Estimated by a model fitted to DFT

Task: estimate the ML-r2SCAN+rVV10 result for Pt (111) in contact with Si-terminated W5Si3 (110) (remark: this method has passed no lab check, and failed one on pairs that react).
Answer: work of separation 4.28 J/m²